Estimates, from a fitted model

For each compound: ML-estimated formation enthalpy [eV/at.]; ML-estimated bulk modulus [GPa]; ML-estimated melting temperature [kelvin]
TiN12 0.39 11 317
CeCl₆Li₂Na -2.35 27 834
Ca₂La₂O₅ (space group Pna2₁) -3.51 110 2194
CuS₃Si -0.63 39 1017
Ce₃GeO₁₂Sr₄ -3.31 120 1959
Ge4Ir -0.21 130 1160
ordered Sn₀.₅Ge₀.₅Cl₂ -1.00 22 447
Ce6CoSb6 -1.19 62 1727